At the ML-r2SCAN with HSE06 band edges level, TiPdGe on GaSb(001) (remark: this method failed a lab check) shows an n-type SBH of 0.40 eV.

According to ML-r2SCAN with HSE06 band edges, a Ni3B contact to ZnTe(001) (remark: this method failed a lab check) has an n-type SBH of 1.33 eV.

At the ML-r2SCAN with HSE06 band edges level, a Hf5Si3 contact to diamond(111) (remark: this method failed a lab check) shows an n-type SBH of 4.11 eV.

According to ML-r2SCAN with HSE06 band edges, a ScIr contact to α-Ga2O3(0001) (remark: this method failed a lab check) has an n-type SBH of 0.14 eV.

According to ML-r2SCAN with HSE06 band edges, YRh on 6H-SiC(000-1) (remark: this method failed a lab check) has an n-type SBH of 1.69 eV.

At the ML-r2SCAN with HSE06 band edges level, a MgIr2 contact to ZnTe(001) (remark: this method failed a lab check) shows an n-type SBH of 1.11 eV.

At the ML-r2SCAN with HSE06 band edges level, an ErBi contact to ZnO(10-10) (remark: this method failed a lab check; 4f levels left out) shows an n-type SBH of -0.30 eV.

According to ML-r2SCAN with HSE06 band edges, NbPt2 on GaN(0001) (remark: this method failed a lab check) has an n-type SBH of 1.03 eV.

At the ML-r2SCAN with HSE06 band edges level, a Pd3B contact to ZnO(10-10) (remark: this method failed a lab check) shows an n-type SBH of 0.06 eV.

At the ML-r2SCAN with HSE06 band edges level, a CrSi contact to H-terminated diamond(111) (remark: this method failed a lab check) shows an n-type SBH of 4.86 eV.

At the ML-r2SCAN with HSE06 band edges level, ErS on AlGaAs2(001) (remark: this method failed a lab check; 4f levels left out) shows an n-type SBH of 1.12 eV.

At the ML-r2SCAN with HSE06 band edges level, VPt on β-Ga2O3(010) (remark: this method failed a lab check) shows an n-type SBH of 0.32 eV.

According to ML-r2SCAN with HSE06 band edges, a Nb5Sb4 contact to InAlAs2(110) (remark: this method failed a lab check) has an n-type SBH of 0.62 eV.

According to ML-r2SCAN with HSE06 band edges, a LaRu2 contact to 3C-SiC(100) (remark: this method failed a lab check) has an n-type SBH of 0.50 eV.

At the ML-r2SCAN with HSE06 band edges level, YGa2 on Ge(110) (remark: this method failed a lab check) shows an n-type SBH of 0.46 eV.

At the ML-r2SCAN with HSE06 band edges level, a V3Ir contact to c-BN(001) (remark: this method failed a lab check) shows an n-type SBH of 3.37 eV.

According to ML-r2SCAN with HSE06 band edges, TaCr2 on Cd2SeTe(110) (remark: this method failed a lab check) has an n-type SBH of -0.26 eV.

At the ML-r2SCAN with HSE06 band edges level, an IrSi contact to β-Ga2O3(001) (remark: this method failed a lab check) shows an n-type SBH of 0.49 eV.

At the ML-r2SCAN with HSE06 band edges level, an AgZn contact to InAlAs2(110) (remark: this method failed a lab check) shows an n-type SBH of 0.70 eV.

At the ML-r2SCAN with HSE06 band edges level, a CaGe contact to c-BN(001) (remark: this method failed a lab check) shows an n-type SBH of 2.91 eV.

At the ML-r2SCAN with HSE06 band edges level, a Hf3Rh5 contact to AlGaN2(000-1) (remark: this method failed a lab check) shows an n-type SBH of 1.95 eV.

According to ML-r2SCAN with HSE06 band edges, a ZrNi contact to SiGe(100) (remark: this method failed a lab check) has an n-type SBH of 0.49 eV.

At the ML-r2SCAN with HSE06 band edges level, an ErGa2 contact to AlGaAs2(110) (remark: this method failed a lab check; 4f levels left out) shows an n-type SBH of 0.79 eV.

According to ML-r2SCAN with HSE06 band edges, an YRh2 contact to Si(111) (remark: this method failed a lab check) has an n-type SBH of 0.53 eV.

According to ML-r2SCAN with HSE06 band edges, a ScIr contact to GaN(000-1) (remark: this method failed a lab check) has an n-type SBH of 0.90 eV.

At the ML-r2SCAN with HSE06 band edges level, ScSb on ZnO(0001) (remark: this method failed a lab check) shows an n-type SBH of -0.71 eV.

According to ML-r2SCAN with HSE06 band edges, Ta2C on InGaP2(110) (remark: this method failed a lab check) has an n-type SBH of 0.61 eV.

At the ML-r2SCAN with HSE06 band edges level, a ScSb contact to AlN(0001) (remark: this method failed a lab check) shows an n-type SBH of 2.41 eV.

At the ML-r2SCAN with HSE06 band edges level, an YNi3 contact to Si(110) (remark: this method failed a lab check) shows an n-type SBH of 0.42 eV.

According to ML-r2SCAN with HSE06 band edges, a VCoSi contact to 4H-SiC(000-1) (remark: this method failed a lab check) has an n-type SBH of 1.45 eV.

According to ML-r2SCAN with HSE06 band edges, ScCu on AlN(000-1) (remark: this method failed a lab check) has an n-type SBH of 1.48 eV.

At the ML-r2SCAN with HSE06 band edges level, an Ag3Sb contact to Si(111) (remark: this method failed a lab check) shows an n-type SBH of 0.69 eV.